Calculated results with some random noise added

| Formula | Space group | Case | Method | Remark | Result |
|---|---|---|---|---|---|
| o-HfO$_2$ | Pca2$_1$ | (Mg$_{Hf}$–V$_{O}$) defect complex | approximate HSE06 | the host may rearrange around Mg_Hf–v_O(+2); the host may rearrange around Mg_Hf(+1) | binding energy (positive if they attract) (Fermi level at the host's own trapped hole's level) 0.6 eV |
| beta-Ga2O3 | C2/m | Sn on Ga's site next to interstitial O | approximate HSE06 | - | binding energy (positive if they attract) (Sn_Ga(+1) + O_i(+1) → Sn_Ga–O_i(+2)) -0.93 eV |
| HfZrO4 | Pc | Al on Zr's site next to Y on Hf's site, an ordered alloy | approximate HSE06 | - | transition level below conduction band (0/-2) 4.46 eV |
| zircon-type ZrSiO$_4$ | - | migration of the Mn interstitial, +3 charge state, unpaired electrons: 4 | approximate HSE06 | - | migration barrier (along [0 0 1]) 0.93 eV |
| monoclinic ZrO$_2$ | - | (La$_{Zr}$–H$_{i}$) defect complex | approximate HSE06 | - | binding energy (positive if they attract) (La_Zr(-1) + H_i(-1) → La_Zr–H_i(-2)) -0.16 eV |
| beta-Si$_3$N$_4$ | P6$_3$/m | (B$_{Si}$–P$_{Si}$) defect complex | approximate HSE06 | - | binding energy (positive if they attract) (B_Si(0) + P_Si(+1) → B_Si–P_Si(+1)) 0.65 eV |
| AlAs | - | migration of the F interstitial, -1 charge state | approximate HSE06 | - | migration barrier (in all three dimensions) 1.33 eV |
| 2H-WS2 | P63/mmc | N on S's site next to Ta on W's site | approximate HSE06 | - | binding energy (positive if they attract) (N_S(-1) + Ta_W(-1) → N_S–Ta_W(-2)) -1.09 eV |
| 2H-MoS$_2$ | - | (F$_{S}$–Ta$_{Mo}$) defect complex | approximate HSE06 | - | binding energy (positive if they attract) (F_S(+1) + Ta_Mo(-1) → F_S–Ta_Mo(0)) 1.06 eV |
| α-Al$_2$O$_3$ | - | (F$_{O}$–Ge$_{Al}$) defect complex | approximate HSE06 | some electrons of F_O–Ge_Al(-3) may be the host's own | transition level above valence band (0/-3) 7.02 eV |
| TiN | - | Ti-vacancy-assisted migration of Ti-site Cr | approximate r²SCAN | The lowest form has the vacancy as far from the guest as the definition allows, so they may repel, and be kept together only by the definition | migration barrier (in all three dimensions) 3.79 eV |
| GaN | - | (B$_{Ga}$–Li$_{Ga}$) defect complex | approximate HSE06 | - | transition level below conduction band (-1/-2) 2.41 eV |
| cubic Y2O3 | Ia-3 | Ca on Y's site next to Si on Y's site | approximate HSE06 | - | binding energy (positive if they attract) (Ca_Y(-1) + Si_Y(+1) → Ca_Y–Si_Y(0)) 0.51 eV |
| α-quartz GeO2 | P3121 | P on Ge's site next to interstitial H | approximate HSE06 | the host may rearrange around P_Ge–H_i(0) | transition level above valence band (+2/0) 4.17 eV |
| Si2N2O | Cmc21 | N on O's site next to N on O's site | approximate HSE06 | - | transition level below conduction band (+1/0) 5.07 eV |
| Ru | - | Ru-vacancy-assisted migration of Ru-site Ge | approximate r²SCAN | - | migration barrier (in all three dimensions) 1.66 eV |
| CdTe | - | (Ag$_{Cd}$–In$_{Cd}$) defect complex | approximate HSE06 | - | binding energy (positive if they attract) (Fermi level at the conduction band's bottom) 0.1 eV |
| Si | - | (P$_{Si}$–S$_{Si}$) defect complex | approximate HSE06 | - | transition level above valence band (+1/0) 1.23 eV |
| C | Fd-3m | Zr migration by the interstitial mechanism, diamond-cubic, charge 0 | approximate r²SCAN | r2SCAN's barrier changed by +0.37 eV from the smaller supercell to the larger, so it may not be converged in the cell's size | migration barrier (in all three dimensions) 3.04 eV |
| AlN | - | (V$_{N}$–H$_{i}$) defect complex | approximate HSE06 | at or just beyond a band edge in HSE06 | transition level above valence band (-2/-3) 6.12 eV |
| 4H-SiC | - | (C$_{Si}$–C$_{i}$) defect complex | approximate HSE06 | - | binding energy (positive if they attract) (between neutral defects) 3.95 eV |
| hexagonal La2O3 | P-3m1 | F on O's site next to a vacancy of La | approximate HSE06 | F_O–v_La can rearrange into a lower defect | transition level above valence band (-3/-4) 5.18 eV |
| GaAs | - | (B$_{Ga}$–Si$_{Ga}$) defect complex | approximate HSE06 | - | binding energy (positive if they attract) (between neutral defects) -0.3 eV |
| CuAu-type In$_{0.5}$Ga$_{0.5}$As | - | (Si$_{In}$–V$_{In}$) defect complex, chemically ordered alloy | approximate HSE06 | v_In can rearrange into a lower defect | binding energy (positive if they attract) (Si_In(+1) + v_In(-1) → Si_In–v_In(0)) 0.31 eV |